Estimates, from a fitted model

Columns: ML-estimated refractive index; ML-estimated thermal conductivity k [W/(m K)]; ML-estimated Debye temperature [kelvins]; ML-estimated static permittivity; ML-estimated average volume per atom [Å³ per atom]
RbGaTiO4 [Pbcm], 1.74 2.06 331 9.4 16.6
Ba0.78Sr0.22O, 1.93 1.47 302 42.9 20
K2Ba2(SO4)3 [P213], 1.58 1.41 318 8.1 15.1
Fe5Bi3O12, 2.39 3.46 356 17.5 13.5
DyTm6P5O23, 1.77 4.47 471 9.2 12.0
Mg0.15Zn0.85H2O2, 1.58 3.69 374 6.4 10.1
TcH4, 2.22 18.6 459 12.6 6.9
Ca4As2WO12 [R3m, no. 160], 1.79 1.73 405 11.5 13.5
CdH4Pb2(ClO2)2, 1.95 0.81 207 18.0 14.9
Zn2SiS4, 2.28 3.13 340 8.5 20
YIn2P3, 3.37 4.63 297 16.1 24
MgSnAs2, 3.25 5.6 265 12.1 27
Rb9Tl3ReO3F19, 1.50 0.64 179 7.2 19.0
Pb2CI2O3, 2.31 0.79 145 22.2 23
W2Mn2O13, 2.49 3.57 287 22.9 13.9
Ca3EuGe2, 3.53 1.63 267 20.5 29